Surrogate-model predictions

{"formula": "hexagonal La2O3", "sg": "P-3m1, no. 164", "case": "Ta_i migration, +3 charge state", "xc": "ML-r²SCAN", "migration barrier [eV]": 1.76}
{"formula": "rock-salt MgO", "sg": "Fm-3m, no. 225", "case": "Sn_i migration, neutral", "xc": "ML-estimated HSE06", "migration barrier [eV]": 0.52}
{"formula": "anatase TiO2", "sg": "I41/amd, no. 141", "case": "In_i migration, +1 charge state", "xc": "estimated HSE06", "migration barrier [eV]": 0.86}
{"formula": "β-Si3N4", "sg": "P63/m, no. 176", "case": "C_i migration, -2 charge state", "xc": "ML-predicted r²SCAN", "migration barrier [eV]": 1.02}
{"formula": "3C-SiC", "sg": "F-43m, no. 216", "case": "O_i migration, -2 charge state", "xc": "ML-estimated r²SCAN", "migration barrier [eV]": 2.99}
{"formula": "β-Ga2O3", "sg": "C2/m, no. 12", "case": "As_i migration, -1 charge state", "xc": "surrogate HSE06", "migration barrier [eV]": 0.53}
{"formula": "wurtzite AlN", "sg": "P63mc, no. 186", "case": "Mn_i migration, +2 charge state", "xc": "ML-predicted HSE06", "migration barrier [eV]": 1.89}
{"formula": "rock-salt TaC", "sg": "Fm-3m, no. 225", "case": "vacancy-assisted diffusion of substitutional Cr on Ta sites", "xc": "ML-predicted r²SCAN", "migration barrier [eV]": 4.77}
{"formula": "monoclinic ZrO2", "sg": "P21/c, no. 14", "case": "Zn_i migration, neutral", "xc": "ML-predicted HSE06", "migration barrier [eV]": 1.97}
{"formula": "bulk 2H-WSe2", "sg": "P63/mmc, no. 194", "case": "Br_i migration, +1 charge state", "xc": "ML-predicted r²SCAN", "migration barrier [eV]": 1.25}
{"formula": "zinc-blende GaP", "sg": "F-43m, no. 216", "case": "vacancy-assisted diffusion of substitutional N on P sites, +1 charge state", "xc": "surrogate r²SCAN", "migration barrier [eV]": 2.78}
{"formula": "bixbyite Y2O3", "sg": "Ia-3, no. 206", "case": "W_i migration, +3 charge state", "xc": "ML-predicted r²SCAN", "migration barrier [eV]": 2.2}